Neural-network predictions (not simulated directly).

ML-DFT (r2SCAN) gives K2 Pu1 S6 U2 [P-1] a modulus of rigidity (G) of 20.7 GPa.

ML-r²SCAN+rVV10 gives MgAl2SiP4 [Pmn21] (temperature: 300) an average lattice thermal conductivity κL at room temperature without isotope scattering (Boltzmann transport equation, r2SCAN) of 35 W/m-K.

ML-DFT (r2SCAN) gives the (0001) surface of Ge4 Ru3 [R-3m] a surface energy γ of 1.00 J m-2.

ML-r²SCAN+rVV10 with HSE06 band edges gives the interface between Hf(0001) and TiO2(001) (anatase structure) a ΦBn of -0.02 eV.

ML-DFT (r2SCAN) predicts that Co3 Hf1 Mo1 Nb3 Ni2 Ti2 [I-4m2] has an estimated bandgap energy of 0.00 eV.

ML-DFT (r2SCAN) predicts that Si0.49Sc0.43Mg0.08O0.981N0.483 glass (remark: a learned potential made the glass) has an estimated electronic gap counting tail states of 3.16 eV.

ML-r²SCAN+rVV10 gives rhombohedral RbNdS2(0001) covered by tetragonal Ga2AsP(112) [zincblende (110)], fit 2 (remark: this method failed a lab check) an ideal work of separation (W_sep) of 0.21 J m-2.

ML-DFT (r2SCAN) predicts that MgTi on amorphous ZrO2 (remark: a learned potential made the glass) has an unrelaxed Wad of 2.71 J m-2.

ML-DFT (r2SCAN) gives Al1 Au1 Ca1 In1 [Amm2] an E_form of -0.61 eV per atom.

ML-r²SCAN with HSE06 band edges predicts that GaN(000-1) covered by Ti5Si3 (remark: this method failed a lab check) has a ΦBn of 0.80 eV.

ML-DFT (r2SCAN) gives YPd3 on ZnO(10-10) an interfacial energy per unit area (γ_int) of -0.57 J m-2.

an ML model of a dielectric-dependent hybrid + spin-orbit coupling gives the Y0.5La0.5ScO3/SrHf0.5Zr0.5O3 heterojunction, pseudomorphic on SrZr0.5Sn0.5O3(001) (remark: this method failed a lab check) a conduction band offset of SrZr0.5Hf0.5O3 with respect to La0.5Y0.5ScO3 of -0.60 eV.